Surrogate-model predictions

a MgCu2(100) [Fd-3m]/PbSe(100) [Fm-3m] stack was studied in ML-estimated r²SCAN+rVV10 (remark: this method failed a lab check: work of separation), where its work of separation equals 1.19 J/m².
Pnma NiGe(101) on P4/mmm NbRu(111) was studied in ML-estimated r²SCAN+rVV10, where its work of separation equals 4.05 J/m².
Within ML-estimated r²SCAN+rVV10, a V2O5(001) [P2_1/m]/Hf2N2S(0001) [P-3m1] stack is found to have a work of separation of 0.79 J/m².
Pm-3m PrCd(100) on Cmc21 Si2N2O(110) was studied in ML-estimated r²SCAN+rVV10 (remark: this method failed a lab check: work of separation), where its work of separation equals 2.56 J/m².